Machine-learning estimates, not calculations

## monoclinic HfO$_{2}$, oxygen interstitial complexed with substitutional selenium on the oxygen site
surrogate HSE06 results
E$_{b}$ for Se$_{\mathrm{O}}^{×}$ + O$_{\mathrm{i}}$′′ → (Se$_{\mathrm{O}}$-O$_{\mathrm{i}}$)′′ (energy released on pairing): 0.53 eV